Properties predicted by machine learning for possibly hypothetical materials (not first-principles results)

Calculations on Ni3RhPd (P-1, No. 2) with ML-DFT-r2SCAN yield an unscreened plasma energy (minimum over polarisation directions) of 4.62 eV. Calculations on Mg6Al2B3MoIr9 (Immm) with ML-DFT-r2SCAN yield an unscreened plasma energy (minimum over polarisation directions) of 2.51 eV. Calculations on Mo2VMn3 (R-3m, No. 166) with ML-DFT-r2SCAN yield an unscreened plasma energy (minimum over polarisation directions) of 2.89 eV. With ML-r2SCAN+rVV10, we obtain for Ba2RhPt3Bi4 (P-4m2) an unscreened plasma energy (minimum over polarisation directions) of 1.91 eV. Calculations on La2NiC4 (Ibam, No. 72) with ML-DFT-r2SCAN yield an unscreened plasma energy (minimum over polarisation directions) of 2.22 eV. Calculations on Ca3Si3Ni16Sn5Pt10 (C2/m, No. 12) with ML-DFT-r2SCAN yield an unscreened plasma energy (minimum over polarisation directions) of 2.03 eV. With ML-DFT-r2SCAN, we obtain for Y3PtGe3 (C2/m, No. 12) an unscreened plasma energy (minimum over polarisation directions) of 2.05 eV. With ML-DFT-r2SCAN, we obtain for Cu2Au4Zn (I4/mmm) an unscreened plasma energy (minimum over polarisation directions) of 6.26 eV. Calculations on RhAl4Ti (C2/c, No. 15) with ML-DFT-r2SCAN yield an unscreened plasma energy (minimum over polarisation directions) of 2.37 eV. With ML-DFT-r2SCAN, we obtain for In3Pd2AuPt3 (P-62m, No. 189) an unscreened plasma energy (minimum over polarisation directions) of 4.89 eV. With ML-DFT-r2SCAN, we obtain for Ti6PdNi2 (P-62m, No. 189) an unscreened plasma energy (minimum over polarisation directions) of 1.81 eV. With ML-DFT-r2SCAN, we obtain for Sr2Zn4ZrAl3 (P-4m2, No. 115) an unscreened plasma energy (minimum over polarisation directions) of 2.14 eV. Calculations on ZnCr2Ag5IrPd7 (Pmmn, No. 59) with ML-DFT-r2SCAN yield an unscreened plasma energy (minimum over polarisation directions) of 2.68 eV. Calculations on BaCa2Cu3Ni (Imm2, No. 44) with ML-DFT-r2SCAN yield an unscreened plasma energy (minimum over polarisation directions) of 2.89 eV. Calculations on Mg6CaGa6 (Immm, No. 71) with ML-DFT-r2SCAN yield an unscreened plasma energy (minimum over polarisation directions) of 5.10 eV. Calculations on Ba2Ag2Mg15 (R-3m, No. 166) with ML-DFT-r2SCAN yield an unscreened plasma energy (minimum over polarisation directions) of 3.34 eV. With ML-DFT-r2SCAN, we obtain for Al4Au2Ga (R-3m, No. 166) an unscreened plasma energy (minimum over polarisation directions) of 5.66 eV. Calculations on Ho2Rh (Pnma) with ML-DFT-r2SCAN yield an unscreened plasma energy (minimum over polarisation directions) of 2.30 eV. With ML-DFT-r2SCAN, we obtain for NdHPd4Pt3 (Amm2, No. 38) an unscreened plasma energy (minimum over polarisation directions) of 3.45 eV. With ML-DFT-r2SCAN, we obtain for Y2Pd4Ga3Sn (P-4m2, No. 115) an unscreened plasma energy (minimum over polarisation directions) of 3.23 eV. Calculations on In3Au2Zn3 (Cmcm) with ML-DFT-r2SCAN yield an unscreened plasma energy (minimum over polarisation directions) of 5.55 eV. Calculations on LaPdGa (Imm2, No. 44) with ML-DFT-r2SCAN yield an unscreened plasma energy (minimum over polarisation directions) of 2.46 eV. Calculations on La2Li3Ir3B4 (P2/m, No. 10) with ML-DFT-r2SCAN yield an unscreened plasma energy (minimum over polarisation directions) of 1.93 eV. With ML-DFT-r2SCAN, we obtain for Co3Mo (Cmcm, No. 63) an unscreened plasma energy (minimum over polarisation directions) of 2.77 eV.